Compound	Symmetry	Case	Functional	Remark	Result
Ba3ZnTiTeO9	P63mc	at 300 K	ML-r2SCAN meta-GGA	-	phonon frequency below which 90% of the heat is carried 210 cm-1
Ba8As4Br3Cl	R-3m	-	ML-r²SCAN+rVV10	-	density ρ 4.60 g/cc
C4H4O2N2	P2_1/c	O_{i} defect, at the allowed chemical potentials that minimize its formation energy	ML-r²SCAN with HSE06 band edges	further charges may be stable	formation energy (charge 0, Fermi level at VBM) 2.08 eV
Sr6As3P3N14	P2_1	-	ML-r²SCAN + spin-orbit coupling	-	valence-band spin splitting 0.05 meV
KPtGa2	Fm-3m	-	ML-r2SCAN meta-GGA	-	unscreened Drude plasma energy 5.45 eV
Fe3Cu2	I4/mmm	-	ML-r2SCAN meta-GGA	-	C13 142 GPa
K4Li2Ge2O7	Pbam	-	ML-r2SCAN meta-GGA	-	predicted band-gap deformation potential dE_g/d ln V -4.31 eV
Sr4Mg3Zn2Ag6Au9	P-3m1	-	ML-r2SCAN meta-GGA	-	C33 93 GPa
P6222 NbGe2(10-10) on Fm-3m Al(111)	-	-	ML-r²SCAN+rVV10	-	interfacial contact potential -0.15 eV
MgB2C2	Cmce	-	ML-r2SCAN meta-GGA	-	Debye temperature θ_D from the average phonon frequency 1285 K
BaPdAgIn	R3m	-	ML-r2SCAN meta-GGA	-	E_coh with spin-orbit coupling 3.32 eV/atom
NiYCrO4	P4_122	calculated at 300 K	ML-r²SCAN+U	-	heat-capacity-weighted anharmonic phonon linewidth as a percentage of frequency 1.49
ScMn3Fe4	R-3m	-	ML-r2SCAN meta-GGA	-	ε_2 at 5 eV excluding the intraband (Drude) term 7.68
Eu3Dy2Pa15Sn6Sb4	Cmcm	-	ML-r2SCAN meta-GGA	-	elastic anisotropy (universal index) 0.280
HfTiRuIr	F-43m	-	ML-r2SCAN meta-GGA	-	minimum principal-axis bare plasma energy ħω_p,min 4.45 eV
Sr(XeF2)5(AsF6)2	Fmmm	-	ML-r²SCAN + spin-orbit coupling	-	valence-band linear Rashba/Dresselhaus spin-splitting coefficient 0.0000 eV Å
HgZnS2	Pmn2_1	-	ML-r²SCAN+rVV10 and r²SCAN	-	Fröhlich α (holes) 1.18
Mn2AgZn9	P4/mmm	-	ML-r2SCAN meta-GGA	-	ρλ figure of merit along the worst transport axis 20.9 ×10⁻¹⁶ Ω m²
AlNiIrZn	F-43m	-	ML-r2SCAN meta-GGA	-	spin polarization of the current 19 %
Hf2MnB2	P4/mbm	-	ML-r2SCAN meta-GGA	-	energy change from FM to the most stable non-FM ordering -11 meV per magnetic atom
SrNb2F12	P42/m	-	ML-r²SCAN+rVV10 shifted to the HSE06 gap	-	index of refraction n for 589 nm light 1.57
Sm2CuNi3Pt3	P63mc	-	ML-r2SCAN meta-GGA	-	lowest volume plasmon energy E_p 12.1 eV
Nb2Sc3Co	C2	-	ML-r2SCAN meta-GGA	-	Fermi-level density of states 0.89 per eV per atom
SrSm2PtO5	P4/mbm	-	ML-r²SCAN shifted to the HSE06 gap	-	refractive index for 589 nm light polarised normal to the c axis 2.23